Approximate values: calculated results with some random noise added.

For substitutional P on Ge or Si sites at the Ge/Si(001) interface (1.69·10¹⁴ at./cm²), the segregation energy (from the interior of Ge) expected from approximate r2SCAN is -0.36 eV.
For the In$_{0.5}$Al$_{0.5}$P/In$_{0.5}$Ga$_{0.5}$P(001) heterostructure with an interfacial P atom replaced by Te (0.78·10¹⁴ at./cm²), the segregation energy (from the interior of In0.5Ga0.5P) at the approximate r2SCAN level of theory is 0.01 eV.
The segregation energy (from the interior of GaAs) for a substitutional Mn impurity (Ga or In site) at the In$_{0.25}$Ga$_{0.75}$As/GaAs(001) interface (1.56·10¹⁴ at./cm²), according to approximate r2SCAN, is -0.20 eV.
Using approximate HSE06, we find that the segregation energy (from the interior of Ge) for C substituting for Ge at the interface between GaAs and the Ge(001) substrate (1.55·10¹⁴ at./cm²) is about -0.31 eV.
